Estimates, from a fitted model

Each compound, then its ML-estimated modulus of rigidity [GPa]
Yb0.2Nb0.8P0.95 90
Dy0.7Li0.3 (Im-3m, cubic) 14
Ti3Si0.93Ge0.07C2 140
Mn2InN 53
SiMg2GeAs4 28
Ba0.92Pb0.08O (Fm-3m) 34
B1.98S3N0.02 12
Rb2Ga2Si3O10 33
MgSi2 32
Sm2SrFe2O7 74
Fe2NbO8Ta 79
DyAsHf 53
NdSnCo4 41
Cs2CaSiO4 23
BiBHgS4 14
Sr2Sm2S2O11 38
Li2MnH6 27
Ca0.12Mn2.43Al1.28Ga0.7Fe0.47Si3O12 80
Fe0.13Mn0.87Pt 90
Si2Rh 49
Sr10Sc6Se2S17 35
CdTa2O6 (cadmium metatantalate) 77
Na3CeN18 12
W0.8Mo0.2 160